{"formula": "trigonal La2O2S", "sg": "P-3m1", "case": "T = 300 K", "xc": "ML-r2SCAN meta-GGA", "isotopically pure lattice thermal conductivity [W/m·K]": 10.7}
{"formula": "amorphous aluminum tantalum zirconium oxide (Al0.37Ta0.32Zr0.31O1.975)", "xc": "ML-r2SCAN+rVV10", "remark": "a learned potential made the glass", "density (d) [g/cm3]": 5.79}